formula, symmetry, case, theory, remark, result
Sn4S5, I4/m, -, ML-r2SCAN+rVV10, -, interband ε2 (0.5 eV) 29.4
In3Sb, Fm-3m, -, ML-r2SCAN meta-GGA, -, highest phonon frequency 123 cm-1
Sr2Zr3O8, #12, "(110) slab, from the bulk band edges", ML-r2SCAN meta-GGA, -, electron affinity 1.55 eV
AgMg2InSe4, #8, vacancy on the In sublattice (V_In), ML-r2SCAN+rVV10 with HSE06 band edges, further charges may be stable, transition level below conduction band (+1/0) 1.02 eV
Y14Co9Ni9C3, #11, -, ML-r2SCAN meta-GGA, -, spin polarisation at Fermi level -7 %
CaPd3SeS3, Cmce, -, ML-r2SCAN meta-GGA, -, Young's modulus 62 GPa
CdSi2Ag2Se6, P-1, -, ML-r2SCAN meta-GGA, -, r2SCAN gap without the coupling 1.58 eV
KGeTe3, #9, -, ML-r2SCAN + spin-orbit coupling, -, valence spin splitting coefficient α 0.2054 eV Å
Nd5V2B6, #194, -, ML-r2SCAN meta-GGA, -, rms Fermi velocity 2.17 ×10⁵ m/s
LiYGeO4, #19, temp. 300 K, ML-r2SCAN meta-GGA, -, four phonon percent of heat carrying phonons scattering 5.18
HfRhPtZn, I-4m2, -, ML-r2SCAN meta-GGA, -, universal anisotropy index 0.89
K3Sb2V3O12, #15, -, ML-r2SCAN shifted to the HSE06 gap + spin-orbit coupling, -, refractive index at 589 nm 1.98
Ba6SnTa4O18, #166, "vacancy on the Sn sublattice (V_Sn), defect formation energy minimized over growth conditions", ML-r2SCAN with HSE06 band edges, further charges may be stable, formation energy with Fermi level at valence band top (charge -1) 6.36 eV
Tl2Sc2NpS6, C2/m, "(31-2) surface, from the bulk band edges", ML-r2SCAN+rVV10, -, electron affinity 4.03 eV
Hf2Zr3TiAs5, #194, -, ML-r2SCAN meta-GGA, -, Debye temperature 369 K
Ag4VPO8, #216, -, ML-r2SCAN meta-GGA, -, net moment 0.010 μB/atom